Estimates for ideal, clean interfaces

| crystal | functional | remark | work of separation per unit area [J m⁻²] |
|---|---|---|---|
| C15 YRh₂ (110) with a hexagonal Nb₂GaC (0001) overlayer | estimated r²SCAN+rVV10 | - | 4.8 |
| monoclinic ScTaO₄ (010) with a cubic ZrRu (111) overlayer | estimated r²SCAN+rVV10 | this method failed a lab check: work of separation | 1.9 |
| rhombohedral GeTe (112̄0) with a tetragonal Ca₂ZnN₂ (001) overlayer | estimated r²SCAN+rVV10 | - | 0.6 |
| orthorhombic PdS₂ (001) with a tetragonal MoO₂ (100) overlayer | estimated r²SCAN+rVV10 | this method failed a lab check: work of separation | 0.3 |